Pt2SnSe3 (P-3m1)
functional: ML-r²SCAN
sunlight absorbed by an opaque piece: 44.9 %

Y4RhTeSe2 (P2/m)
functional: ML-r2SCAN+rVV10
absorption of a small sphere in water (700 to 1350 nm): 13.5 μm²/μm³

RbLi2AsSe4 (I-42m)
functional: ML-r2SCAN+rVV10 shifted to the HSE06 gap
onset of direct absorption at 1 per μm: 2.75 eV

Sr3Cu2O4I2 (I4/mmm)
functional: ML-r2SCAN+rVV10
density: 5.69 g/cm³

BaLiMgO3 (Amm2)
functional: ML-r²SCAN
net moment: 0.032 μB/atom

Cd5Al2S8 (Cmce)
functional: ML-r2SCAN+rVV10 shifted to the HSE06 gap
Abbe number: 15.5

RbKCl3 (P2_1/c)
functional: ML-r2SCAN+rVV10
density: 2.47 g/cm³

Bi6Mg16O25 (C2/m)
functional: ML-r2SCAN+U
density: 5.97 g/cm³